Learned estimates of DFT results for possibly hypothetical materials.

tetragonal PZT 25/75 in I4mm, #107, chlorine incorporated on the oxygen sublattice, optimal growth conditions for forming the defect | ML-r²SCAN with HSE06 band edges (remark: further charges may be stable) | E_form (E_F at midgap): 1.3 eV
Ag3Nb gate on amorphous Al2O3, with 4.5 interfacial O atoms per nm² | ML-r2SCAN meta-GGA (remark: a learned potential made the glass) | unrelaxed work of separation: 2.3 J/m2
AgInSe2 in I-42d, N on Se's site | ML-r²SCAN+rVV10 with HSE06 band edges (remark: further charges may be stable) | transition level ε(0/−1) measured from the VBM: 0.1 eV
hexagonal Ca5V3O12(O2) in P63/m, #176 | ML-r2SCAN meta-GGA | shear modulus: 32 GPa
(31-2)-oriented monoclinic Ta2Lu3N4 surface in C2/m, #12 | ML-r2SCAN meta-GGA | r²SCAN adsorption energy of NH3: -1.1 eV
interface of Si1−xGex (x = 0.4375) with Si1−xGex (x = 0.34375), strained to Si0.25Ge0.75 (001) | ML-HSE06 + SOC (remark: this method failed a lab check) | VBO (Si0.5625Ge0.4375 relative to Si0.65625Ge0.34375): 0.0 eV
crystalline Ir3Sc gate on amorphous Al2O3 | ML-r2SCAN meta-GGA (remark: a learned potential made the glass; this method failed a lab check) | effective work function of the metal on the dielectric: 4.5 eV
monoclinic K5LiIn2NHS5 in Cc, #9 | ML-r²SCAN+rVV10 | m_h*: 9 m₀
cubic RbTl2InF6 in Fm-3m, #225 | ML-r2SCAN meta-GGA | average electron effective mass: 0.6 m₀
Ba impurity in Ti at T = 700 K | ML-r2SCAN meta-GGA | grain boundary segregation free energy: -0.6 eV
interface of InxGa1−xAs (x = 0.25) with Al0.25Ga0.75As0.625Sb0.375, strained to GaAs (001) | ML-HSE06 + SOC (remark: this method failed a lab check) | VBO (In0.25Ga0.75As relative to Al0.25Ga0.75As0.625Sb0.375): -0.3 eV
HfRh3/Si(111) contact, with Li segregated at the interface | ML-r²SCAN with HSE06 band edges (remark: this method failed a lab check) | n-type barrier height: 0.6 eV
interface of AlAs1−xSbx (x = 0.6875) with GaAs1−xSbx (x = 0.125), strained to InP (001) | ML-HSE06 + SOC (remark: this method failed a lab check) | CBO (GaAs0.875Sb0.125 relative to AlAs0.3125Sb0.6875): -0.7 eV
Mn impurity in Ag at T = 800 K | ML-r2SCAN meta-GGA | grain boundary segregation free energy: 0.0 eV
(100)-oriented monoclinic Sc2VC3 surface in C2/m, #12 | an ML model of the study of adsorption in HSE06+D4 (starting from r²SCAN's structures) | H adsorption energy (HSE06+D4): -1.5 eV
PdCoO2(01-12) (R-3m)/Cu6Sn5(001) (C2/c) stack | ML-r²SCAN+rVV10 (remark: this method failed a lab check) | work of separation per unit area: 1.7 J/m2